Q: What does ML-r²SCAN on a learned potential's paths give for In migration by the interstitial mechanism in InAl3As4 (P-43m) (charge: 3, path: the easiest)?
A: The migration barrier is 0.94 eV.

Task: estimate the ML-r²SCAN on a learned potential's paths result for V_Ga migration in MgGa2 (#141) (path: the easiest).
Answer: migration barrier 0.31 eV

Q: What does ML-r²SCAN on a learned potential's paths give for copper hopping between interstitial positions in CaCuP2O7 (#14) (ion charge: 2, path: the easiest)?
A: The migration barrier is 0.73 eV.

Task: estimate the ML-r²SCAN+U on a learned potential's paths result for V_O migration in ZnCoPd2O4 (#166) (path: the easiest).
Answer: migration barrier 2.92 eV

Q: What does ML-r²SCAN on a learned potential's paths give for V_Rh migration in Rh2TaGa (#139) (path: the easiest)?
A: The migration barrier is 2.19 eV.

Task: estimate the ML-r²SCAN on a learned potential's paths result for V_N migration in TiNbN2 (#123) (path: the easiest).
Answer: migration barrier 2.27 eV

Task: estimate the ML-r²SCAN+rVV10 on a learned potential's paths result for La migration by the vacancy mechanism in La5Sb3 (P63/mcm) (path: the easiest).
Answer: migration barrier 1.00 eV

Q: What does ML-HSE06 on a learned potential's paths give for copper hopping between interstitial positions in Cu2MgGeSe4 (#121) (ion charge: 1, path: the easiest)?
A: The migration barrier is 0.27 eV.

Q: What does ML-HSE06 on a learned potential's paths give for V_Ac migration in Rb3CeAc2S6 (#12) (ion charge: 1, path: the easiest)?
A: The migration barrier is 2.15 eV.

Q: What does ML-r²SCAN on a learned potential's paths give for V_O migration in Ni6TiO8 (#225) (ion charge: -2, path: the easiest)?
A: The migration barrier is 1.76 eV.

Q: What does ML-r²SCAN+rVV10 on a learned potential's paths give for tellurium hopping between interstitial positions in La4Al9In3Te6Se18 (#1) (path: the easiest)?
A: The migration barrier is 0.56 eV.

Task: estimate the ML-HSE06 on a learned potential's paths result for Y migration by the interstitial mechanism in DyYO3 (P2/m) (charge: 3, path: the easiest).
Answer: migration barrier 1.46 eV

Task: estimate the ML-HSE06 on a learned potential's paths result for zinc hopping between interstitial positions in Zn3MgS4 (#121) (ion charge: 2, path: the easiest).
Answer: migration barrier 0.76 eV

Task: estimate the ML-r²SCAN on a learned potential's paths result for O migration by the vacancy mechanism in CO2 (P21/c) (charge: -2, path: the easiest).
Answer: migration barrier 0.56 eV

Task: estimate the ML-r²SCAN on a learned potential's paths result for molybdenum hopping between interstitial positions in Ti2Mo (#139) (path: the easiest).
Answer: migration barrier 0.30 eV

Q: What does ML-HSE06 on a learned potential's paths give for oxygen hopping between interstitial positions in SO2 (#41) (path: the easiest)?
A: The migration barrier is 0.61 eV.

Q: What does ML-r²SCAN on a learned potential's paths give for Sc migration by the vacancy mechanism in Sc3Al5O12 (Ia-3d) (charge: 3, path: the easiest)?
A: The migration barrier is 2.72 eV.

Q: What does ML-HSE06 on a learned potential's paths give for magnesium hopping between interstitial positions in MgO (#186) (ion charge: 2, path: the easiest)?
A: The migration barrier is 0.99 eV.

Q: What does ML-r²SCAN on a learned potential's paths give for copper hopping between interstitial positions in Cu2CdGeS4 (#31) (ion charge: 1, path: the easiest)?
A: The migration barrier is 0.23 eV.

Task: estimate the ML-r²SCAN on a learned potential's paths result for S migration by the interstitial mechanism in AgRhS2 (P21/m) (path: the easiest).
Answer: migration barrier 0.58 eV

Q: What does ML-r²SCAN on a learned potential's paths give for V_O migration in Rb3LaO3 (#74) (ion charge: -2, path: the easiest)?
A: The migration barrier is 0.67 eV.

Q: What does ML-r²SCAN on a learned potential's paths give for Ir migration by the interstitial mechanism in Fe2Ni2Ir (C2) (path: the easiest)?
A: The migration barrier is 0.68 eV.

Q: What does ML-r²SCAN on a learned potential's paths give for samarium hopping between interstitial positions in Sm6NiCu (#163) (path: the easiest)?
A: The migration barrier is 0.33 eV.

Q: What does ML-HSE06 on a learned potential's paths give for V_Zr migration in PrZrCl7 (#14) (ion charge: 1, path: the easiest)?
A: The migration barrier is 1.68 eV.